Machine-learning estimates, not calculations

## P42/mnm ZnF2(101) on Pnma CaSnO3(010)
ML-r²SCAN+rVV10 results
work of separation: 0.99 J/m²

## cubic RbCl (100)/hexagonal ZnO (0001)A interface
ML-r²SCAN+rVV10 results
work of separation: 0.6 J/m²

## cubic HfC (100)/fcc Cu (111) interface
ML-r²SCAN+rVV10 results
work of separation: 2.36 J/m²

## cubic LaSn3 (100)/monoclinic TaAs2 (20-1) interface
ML-r²SCAN+rVV10 results
work of separation: 1.9 J/m²

## Fm-3m La(100) on Pm-3m NdCd(110)
ML-r²SCAN+rVV10 results
work of separation: 1.82 J/m²

## cubic ThN (100)/PbFCl-type NdSF (001) interface
ML-r²SCAN+rVV10 results
remark: this method failed a lab check: work of separation
work of separation: 1.55 J/m²

## Fm-3m CdF2(110) on Fd-3m Bi2Sn2O7(110)
ML-r²SCAN+rVV10 results
work of separation: 0.91 J/m²

## Sn (100) on a SrF2 (110) (fluorite structure) substrate
ML-r²SCAN+rVV10 results
remark: this method failed a lab check: a work of adhesion's change between two substrates
work of separation: 0.32 J/m²

## delafossite PtCoO2 (0001)/perovskite LaRhO3 (110) interface
ML-r²SCAN+rVV10 results
remark: this method failed a lab check: work of separation
work of separation: 3.12 J/m²

## trigonal Tm2O2S (0001)/orthorhombic MoO3 (100) interface
ML-r²SCAN+rVV10 results
work of separation: 0.36 J/m²

## P63/mcm Zr5Al3C(0001) on P-3m1 Sb2Te(0001)
ML-r²SCAN+rVV10 results
work of separation: 1.86 J/m²

## B2 TiRe (100)/C15 LuIr2 (110) interface
ML-r²SCAN+rVV10 results
work of separation: 5.53 J/m²